Surrogate-model predictions

| formula | symmetry | system | functional | result |
|---|---|---|---|---|
| α-quartz SiO2 | P3221 | substitutional N on the O site directly beside the O-on-Si substitution | ML-HSE06 | charge-neutral pair binding energy 2.98 eV |
| alpha-SnO | - | C_i-N_i complex | ML-HSE06 | defect-pair binding energy for C_i(+2) + N_i(-1) → C_i–N_i(+1) 2.24 eV |
| θ-Al2O3 | - | nearest-neighbor pair of Ga on the Al site and Fe substituting for Al | estimated HSE06 | pair binding energy at total charge -1 -0.01 eV |
| bixbyite In2O3 | Ia-3 | complex of a V_In vacancy and interstitial O | estimated HSE06 | binding energy (positive if they attract) (Fermi level at the conduction band's bottom) 0.4 eV |
| C | Fd-3m | indium at a carbon site paired with an antimony atom occupying a carbon site | ML-predicted HSE06 | energy gain upon In_C(-1) + Sb_C(+1) → In_C–Sb_C(0) -0.62 eV |
| Ge-I | - | nearest-neighbour configuration of O substituting for Ge and the Li interstitial | ML-HSE06 | binding energy for E_F pinned at the valence band's top 0.31 eV |
| CaF2 | Fm-3m | vacancy on the Ca site beside substitutional Ti on the Ca sublattice | ML-HSE06 | binding energy (Fermi level at the conduction band's bottom) -0.27 eV |
| 4H-SiC | - | Mg on the C site paired with Zn at a Si site | ML-predicted HSE06 | charge-conserving binding energy for Mg_C(0) + Zn_Si(-2) → Mg_C–Zn_Si(-2) 1.15 eV |
| ZrSiO4 | I41/amd | Al_Si-Na_Zr pair | ML-HSE06 | charge-conserving binding energy for Al_Si(0) + Na_Zr(+1) → Al_Si–Na_Zr(+1) 0.61 eV |
| baddeleyite-type HfO2 | - | Sr_Hf-Be_i pair | estimated HSE06 | reaction energy gain for Sr_Hf(-2) + Be_i(+2) → Sr_Hf–Be_i(0) 1.34 eV |
| zinc-blende GaP | F-43m | S substituting for P and a single Li interstitial on neighbouring sites | ML-predicted HSE06 | binding energy (positive if they attract) (S_P(+1) + Li_i(+1) + 2 e⁻ → S_P–Li_i(0)) -0.09 eV |
| monoclinic ZrO2 | P21/c | complex of Cr at an interstitial site and one Cd atom in place of a host Zr atom at nearest-neighbour separation | ML-predicted HSE06 | pair binding energy (Cd_Zr(-2) + Cr_i(-1) → Cd_Zr–Cr_i(-3)) 0.12 eV |
| bulk 2H-MoS2 | - | nearest-neighbor pair of a Mn_i interstitial and a H interstitial | estimated HSE06 | binding energy, neutral complex from neutral partners 1.63 eV |
| rutile GeO2 | - | extra H atom between lattice sites and substitutional Ca on the Ge site side by side | estimated HSE06 | binding energy with the Fermi level at mid-gap 1.35 eV |
| Si-I | - | complex formed by Bi at a substitutional site and vanadium at a substitutional site | estimated hybrid DFT (HSE06) | E_bind for (Bi_Si–vanadium_Si)^{×} from Bi_Si^{•} + vanadium_Si′ (positive = bound) 0.97 eV |
| GaAs | - | carbon incorporated on the gallium sublattice paired with a vanadium interstitial | estimated hybrid DFT (HSE06) | binding energy (positive if they attract) (Fermi level at the valence band's top) -0.13 eV |
| 2H-AlN | - | nearest-neighbour configuration of one Se atom in place of a host N atom and the Co_i defect | ML-HSE06 | association energy for Se_N(+1) + Co_i(0) → Se_N–Co_i(+1) 0.29 eV |
| wurtzite GaN | P63mc | single O atom replacing N immediately neighbouring W substituting for Ga | ML-estimated HSE06 | charge-conserving binding energy for O_N(+1) + W_Ga(+3) → O_N–W_Ga(+4) -2.09 eV |
| bixbyite Sc2O3 | - | Na_Sc substitutional defect as a nearest neighbour of a single Sn atom replacing Sc | surrogate HSE06 | defect-pair binding energy for Na_Sc(-2) + Sn_Sc(+1) → Na_Sc–Sn_Sc(-1) 0.62 eV |
| InP (indium monophosphide) | - | pair made of P on the In site and a vanadium interstitial defect | ML-DFT-HSE06 | pair binding energy (energy cost of separating the pair) for P_In^{0} + vanadium_i^{0} → (P_In-vanadium_i)^{0} 1.54 eV |
| beta-Ga2O3 | C2/m | Lu substituting for Ga in the first coordination shell of In occupying one Ga site | ML-HSE06 | binding energy (positive if they attract) (In_Ga(0) + Lu_Ga(0) → In_Ga–Lu_Ga(0)) -0.02 eV |
| InGaZnO4 | P2/m | complex of nitrogen at an oxygen site and silicon at a zinc site, an ordered alloy | ML-predicted HSE06 | fixed-charge binding energy (q = +2) -0.03 eV |
| cubic BAs | - | complex of a Hf_B substitution and hafnium in place of one boron atom | surrogate HSE06 | binding energy (positive if they attract) (between neutral defects) -0.16 eV |
| zincite (ZnO) | - | interstitial F atom in the first coordination shell of F on the O sublattice | surrogate HSE06 | reaction energy gain for F_O(+1) + F_i(-1) → F_O–F_i(0) 1.1 eV |